About these data: all values are estimated by a machine-learned model of the named method and are neither calculated nor measured. Some random noise has been added.

For a system consisting of the TiB2/Si(111) interface with Zr at an interstitial site (remark: an idealized interface), the surrogate r2SCAN segregation energy per atom (most stable interface position minus a position inside the semiconductor) is about -1.68 eV.
Turning to the Sb(0001)/Ti-ended Ti2SnC(0001) (211 MAX structure) interface with 4.8 H atoms per square nanometre (remark: not checked against measurements), the surrogate r2SCAN relaxed film-substrate work of separation amounts to 1.3 J/m².
We consider the 1NN complex of Re substituting for Si with Ba on the Si sublattice in SiGe, ordered as zinc blende (the real alloy is random), for which the surrogate HSE06 neutral-state binding energy is about 1.0 eV.
For an extra Li atom between lattice sites attached to a dopant-vacancy complex of composition Sb3V in germanium (remark: all defects neutral), the surrogate HSE06 interstitial-to-cluster binding energy is 1.1 eV.
